Surrogate-model predictions

Within ML-estimated r2SCAN+rVV10, PtGe (001) [Pnma] grown on NbB (111) [Cmcm] is found to have an ideal work of separation (W$_{sep}$) of 3.09 J m⁻².
CoPt (001) [P4/mmm] grown on Ni$_3$Sn$_4$ (100) [C2/m] was studied in ML-estimated r2SCAN+rVV10, where its ideal work of separation (W$_{sep}$) equals 3.33 J m⁻².
Bi(0001) on HfO2(100) (polar orthorhombic hafnia structure) was studied in ML-estimated r2SCAN+rVV10 (remark: this method failed a lab check: a work of adhesion's change between two substrates), where its separation work equals 0.38 J m⁻².
Within ML-estimated r2SCAN+rVV10, Ti$_2$C (100) [Fd$\bar{3}$m] grown on SiC (100) [F$\bar{4}$3m] (remark: this method failed a lab check: work of separation) is found to have an ideal work of separation (W$_{sep}$) of 4.85 J m⁻².
NdSe (100) [Fm$\bar{3}$m] grown on MoTe$_2$ (0001) [P6$_3$/mmc] was studied in ML-estimated r2SCAN+rVV10 (remark: this method failed a lab check: work of separation), where its ideal work of separation (W$_{sep}$) equals 0.63 J m⁻².
Within ML-estimated r2SCAN+rVV10, VB$_2$ (10$\bar{1}$2) [P6/mmm] grown on TiSe$_2$ (0001) [P$\bar{3}$m1] is found to have an ideal work of separation (W$_{sep}$) of 1.49 J m⁻².
Within ML-estimated r2SCAN+rVV10, HfIr$_3$ (100) [Pm$\bar{3}$m] grown on B$_6$P (01$\bar{1}$2) [R$\bar{3}$m] (remark: this method failed a lab check: work of separation) is found to have an ideal work of separation (W$_{sep}$) of 4.52 J m⁻².
Pm-3m FeRh(100) on P21/c Ba2TiO4(010) was studied in ML-estimated r2SCAN+rVV10 (remark: this method failed a lab check: work of separation), where its ideal work of separation (W$_{sep}$) equals 0.79 J m⁻².
Within ML-estimated r2SCAN+rVV10, Mg (10$\bar{1}$0) [P6$_3$/mmc] grown on KCl (100) [Fm$\bar{3}$m] (remark: this method failed a lab check: work of separation) is found to have an ideal work of separation (W$_{sep}$) of 0.21 J m⁻².
Within ML-estimated r2SCAN+rVV10, TbHg (111) [Pm$\bar{3}$m] grown on CaMg$_2$Sb$_2$ (0001) [P$\bar{3}$m1] (remark: this method failed a lab check: work of separation) is found to have an ideal work of separation (W$_{sep}$) of 1.31 J m⁻².
P4/mmm MnIr(112) on Fm-3m RbCl(110) was studied in ML-estimated r2SCAN+rVV10 (remark: this method failed a lab check: work of separation), where its ideal work of separation (W$_{sep}$) equals 0.69 J m⁻².
Within ML-estimated r2SCAN+rVV10, RbCl (100) [Fm$\bar{3}$m] grown on Li$_2$CN$_2$ (101) [I4/mmm] is found to have an ideal work of separation (W$_{sep}$) of 0.39 J m⁻².
Within ML-estimated r2SCAN+rVV10, Cmcm HfGe2(010) on Fm-3m Al(110) is found to have an ideal work of separation (W$_{sep}$) of 2.08 J m⁻².
Within ML-estimated r2SCAN+rVV10, Rh(111) on SiC(110) (zinc blende structure) (remark: this method failed its lab check) is found to have a separation work of 4.02 J m⁻².
Ti$_6$O (10$\bar{1}$0) [P$\bar{3}$1c] grown on Ta (110) [Im$\bar{3}$m] was studied in ML-estimated r2SCAN+rVV10, where its ideal work of separation (W$_{sep}$) equals 4.23 J m⁻².
Within ML-estimated r2SCAN+rVV10, InOF (101) [Fddd] grown on PrOI (001) [P4/nmm] is found to have an ideal work of separation (W$_{sep}$) of 0.36 J m⁻².
Within ML-estimated r2SCAN+rVV10, ThN (111) [Fm$\bar{3}$m] grown on SrMg$_2$Bi$_2$ (0001) [P$\bar{3}$m1] (remark: this method failed a lab check: work of separation) is found to have an ideal work of separation (W$_{sep}$) of 1.31 J m⁻².
NbN (10$\bar{1}$1) [P$\bar{6}$m2] grown on Mo$_2$C (111) [Pbcn] was studied in ML-estimated r2SCAN+rVV10, where its ideal work of separation (W$_{sep}$) equals 4.3 J m⁻².
Within ML-estimated r2SCAN+rVV10, Nb$_4$AlC$_3$ (0001) [P6$_3$/mmc] grown on TaRu (101) [P4/mmm] is found to have an ideal work of separation (W$_{sep}$) of 4.66 J m⁻².
Within ML-estimated r2SCAN+rVV10, Nb$_3$Ge (100) [Pm$\bar{3}$n] grown on NaI (100) [Fm$\bar{3}$m] (remark: this method failed a lab check: work of separation) is found to have an ideal work of separation (W$_{sep}$) of 0.61 J m⁻².
Within ML-estimated r2SCAN+rVV10, Pm-3m TmTl(111) on I-42d CuAlS2(103) (remark: this method failed a lab check: work of separation) is found to have an ideal work of separation (W$_{sep}$) of 2.07 J m⁻².
Within ML-estimated r2SCAN+rVV10, Pnma ThS2(100) on Fd-3m Ge(110) is found to have an ideal work of separation (W$_{sep}$) of 1.01 J m⁻².
Within ML-estimated r2SCAN+rVV10, NbAs$_2$ (001) [C2/m] grown on FeAl$_3$Si$_2$ (110) [Pbcn] is found to have an ideal work of separation (W$_{sep}$) of 2.86 J m⁻².
Mo (110) [Im$\bar{3}$m] grown on HfZrO$_4$ (001) [P$\bar{1}$] [baddeleyite (001)] was studied in ML-estimated r2SCAN+rVV10 (remark: this method failed a lab check: work of separation), where its ideal work of separation (W$_{sep}$) equals 2.18 J m⁻².
Within ML-estimated r2SCAN+rVV10, KLaS$_2$ (10$\bar{1}$1) [R$\bar{3}$m] grown on MgI$_2$ (0001) [P$\bar{3}$m1] is found to have an ideal work of separation (W$_{sep}$) of 0.2 J m⁻².
Within ML-estimated r2SCAN+rVV10, Mo$_3$B$_2$ (110) [P4/mbm] grown on BaMg$_2$Sb$_2$ (0001) [P$\bar{3}$m1] (remark: this method failed a lab check: work of separation) is found to have an ideal work of separation (W$_{sep}$) of 1.94 J m⁻².
Al (110) [Fm$\bar{3}$m] grown on YGe$_3$ (010) [Cmcm] was studied in ML-estimated r2SCAN+rVV10, where its ideal work of separation (W$_{sep}$) equals 2.22 J m⁻².
ZrH$_2$ (101) [I4/mmm] grown on TiN (100) [Fm$\bar{3}$m] was studied in ML-estimated r2SCAN+rVV10, where its ideal work of separation (W$_{sep}$) equals 2.04 J m⁻².
Within ML-estimated r2SCAN+rVV10, CuZn(110) on Sn-ended SrSnO3(010) (orthorhombic perovskite structure) (remark: this method failed a lab check: a work of adhesion's change between two substrates) is found to have a separation work of 1.56 J m⁻².
Within ML-estimated r2SCAN+rVV10, Fm-3m VN(100) on P4/mmm BaNb4O6(001) is found to have an ideal work of separation (W$_{sep}$) of 2.32 J m⁻².
Im-3m Nb(111) on Cmmm BiTi8O7(010) was studied in ML-estimated r2SCAN+rVV10, where its ideal work of separation (W$_{sep}$) equals 2.5 J m⁻².
Within ML-estimated r2SCAN+rVV10, Fm-3m TaN(100) on Cmc21 Cs2S3(010) (remark: this method failed a lab check: work of separation) is found to have an ideal work of separation (W$_{sep}$) of 0.64 J m⁻².